A fitted model's guesses

We ran ML-r2SCAN with hybrid band edges on a-Si0.8Mg0.2O1.8 in contact with 1L MoTe2 (remark: a learned potential made the glass; this method failed a lab check) and found that its conduction band offset (barrier for electrons) is 2.22 eV. We ran ML-r2SCAN with hybrid band edges on a-Ti0.8Ta0.2O2.1 in contact with 1L MoS2 (remark: a learned potential made the glass; this method failed a lab check) and found that its conduction band offset (barrier for electrons) is 0.56 eV. We ran ML-r2SCAN with hybrid band edges on amorphous Al0.5Ga0.5O1.71Ca0.19 on 4H-SiC (remark: a learned potential made the glass; this method failed a lab check) and found that its conduction band offset (barrier for electrons) is -0.11 eV. We ran ML-r2SCAN with hybrid band edges on a-Dy0.7Ba0.3O1.35 in contact with Si (remark: a learned potential made the glass; this method failed a lab check; 4f levels left out) and found that its conduction band offset (barrier for electrons) is 1.30 eV. When a-Ga0.8Sm0.2O1.5 in contact with GaN is calculated with ML-r2SCAN with hybrid band edges (remark: a learned potential made the glass; this method failed a lab check; 4f levels left out), the conduction band offset (barrier for electrons) is 0.66 eV. We ran ML-r2SCAN with hybrid band edges on a-Ti0.9Y0.1O1.42N0.35 in contact with GaN (remark: a learned potential made the glass; this method failed a lab check) and found that its conduction band offset (barrier for electrons) is 0.27 eV. When a-N0.8Pr0.2O2.3 in contact with 4H-SiC is calculated with ML-r2SCAN with hybrid band edges (remark: a learned potential made the glass; this method failed a lab check; 4f levels left out), the conduction band offset (barrier for electrons) is 1.72 eV. When amorphous Si0.8Al0.2O1.38N0.35 on monolayer WS2 is calculated with ML-r2SCAN with hybrid band edges (remark: a learned potential made the glass; this method failed a lab check), the conduction band offset (barrier for electrons) is 2.33 eV. When a-Ti0.7Si0.3O1.22N0.52 in contact with 4H-SiC is calculated with ML-r2SCAN with hybrid band edges (remark: a learned potential made the glass; this method failed a lab check), the conduction band offset (barrier for electrons) is -0.28 eV. We ran ML-r2SCAN with hybrid band edges on a-La0.7B0.3O1.29N0.14 in contact with SiGe (remark: a learned potential made the glass; this method failed a lab check) and found that its conduction band offset (barrier for electrons) is 2.28 eV. When a-Nd0.6Sc0.4O1.29N0.14 in contact with Si is calculated with ML-r2SCAN with hybrid band edges (remark: a learned potential made the glass; this method failed a lab check; 4f levels left out), the conduction band offset (barrier for electrons) is 1.51 eV. When a-Hf0.6Ge0.4O2 in contact with Si is calculated with ML-r2SCAN with hybrid band edges (remark: a learned potential made the glass; this method failed a lab check), the conduction band offset (barrier for electrons) is 1.22 eV. We ran ML-r2SCAN with hybrid band edges on a-ZrSiO4 in contact with InAs (remark: a learned potential made the glass; this method failed a lab check) and found that its conduction band offset (barrier for electrons) is 3.81 eV. We ran ML-r2SCAN with hybrid band edges on a-Sc0.7Y0.3O0.91N0.39 in contact with InGaAs2 (remark: a learned potential made the glass; this method failed a lab check) and found that its conduction band offset (barrier for electrons) is 2.19 eV. When a-Al0.9Hf0.1O1.13N0.28 in contact with 4H-SiC is calculated with ML-r2SCAN with hybrid band edges (remark: a learned potential made the glass; this method failed a lab check), the conduction band offset (barrier for electrons) is 0.79 eV. When a-Sm0.8Nb0.2O1.7 in contact with InGaP2 is calculated with ML-r2SCAN with hybrid band edges (remark: a learned potential made the glass; this method failed a lab check; 4f levels left out), the conduction band offset (barrier for electrons) is 1.51 eV. When a-Nb0.6Hf0.4O2.3 in contact with InP is calculated with ML-r2SCAN with hybrid band edges (remark: a learned potential made the glass; this method failed a lab check), the conduction band offset (barrier for electrons) is 1.55 eV. When amorphous Sc0.8Nd0.2O1.09N0.27 on 4H-SiC is calculated with ML-r2SCAN with hybrid band edges (remark: a learned potential made the glass; this method failed a lab check; 4f levels left out), the conduction band offset (barrier for electrons) is 0.17 eV. When amorphous La0.6Si0.4O1.03N0.44 on Si is calculated with ML-r2SCAN with hybrid band edges (remark: a learned potential made the glass; this method failed a lab check), the conduction band offset (barrier for electrons) is 1.75 eV. We ran ML-r2SCAN with hybrid band edges on a-CaMgO2 in contact with GaN (remark: a learned potential made the glass; this method failed a lab check) and found that its conduction band offset (barrier for electrons) is 1.00 eV. We ran ML-r2SCAN with hybrid band edges on a-Sm0.7Nb0.3O1.8 in contact with 4H-SiC (remark: a learned potential made the glass; this method failed a lab check; 4f levels left out) and found that its conduction band offset (barrier for electrons) is -0.16 eV. We ran ML-r2SCAN with hybrid band edges on a-P0.9Hf0.1O0.94N0.4 in contact with 4H-SiC (remark: a learned potential made the glass; this method failed a lab check) and found that its conduction band offset (barrier for electrons) is 3.47 eV. We ran ML-r2SCAN with hybrid band edges on a-Ho0.6Al0.4O1.5 in contact with GaN (remark: a learned potential made the glass; this method failed a lab check; 4f levels left out) and found that its conduction band offset (barrier for electrons) is 1.78 eV. When a-Ca0.9Si0.1O1.1 in contact with 1L WS2 is calculated with ML-r2SCAN with hybrid band edges (remark: a learned potential made the glass; this method failed a lab check), the conduction band offset (barrier for electrons) is 3.01 eV.